## Fe0.71B0.18Sb0.11 amorphous alloy
ML-r2SCAN results
remark: a learned potential made the glass
density: 7.5 g/cm³

## tetragonal La8Sb5Te (110) surface (No. 82)
ML-r²SCAN+rVV10 results
work function: 3.1 eV

## orthorhombic InSe2 (No. 58)
ML-r²SCAN+rVV10 results
formation energy: -0.4 eV/atom

## a-Si0.87Ti0.08Sr0.05Ox
ML-r2SCAN results
remark: a learned potential made the glass
predicted gap with tail states: 3.5 eV

## Al3ThAs4 (Cmmm)
ML-r²SCAN+rVV10 results
predicted band gap: 0.0 eV

## NiAl (110)/BiOF (001)
ML-r²SCAN+rVV10 with HSE06 band edges results
remark: this method failed a lab check
electron barrier: 0.4 eV

## monoclinic Sn2Nb2O7 (100) surface (No. 15)
ML-r²SCAN+rVV10 results
surface energy: 0.5 J/m2

## orthorhombic TiNBr (No. 59), vacant Br site (Va_Br)
ML-HSE06 results
remark: further charges may be stable
transition level above valence band (+1/0): 1.2 eV

## Zn (0001)/In2O3 (110) (bixbyite type) stack
ML-r²SCAN+rVV10 results
remark: this method failed a lab check
work of separation: 1.2 J/m²

## Th2N2Te (102)/SrTiO3 (100) interface
ML-r²SCAN+rVV10 results
remark: this method failed a lab check
work of separation: 1.8 J/m²

## orthorhombic Ni6Ga5Ge (No. 65)
ML-r2SCAN results
predicted band gap: 0.0 eV

## orthorhombic As2ON2 (110) surface (No. 36), from the bulk band edges
ML-r2SCAN results
ionization potential: 6.3 eV

## Pd6Ge2TeS3 (C2/m)
ML-r2SCAN results
bulk modulus: 96 GPa

## triclinic Ag2CdZn3Ga2S8 (No. 1), substitutional Co impurity at the Zn site (Co_Zn)
ML-r²SCAN with HSE06 band edges results
remark: further charges may be stable
transition level above valence band (0/-1): 2.5 eV

## triclinic Sr2NpMoO6 (No. 2)
ML-r²SCAN+U results
shear modulus: 56 GPa

## BaMoO3 (110)/ZrB2 (0001) interface, lattice match 2
ML-r²SCAN+rVV10 results
remark: this method failed a lab check
work of separation: 3.2 J/m²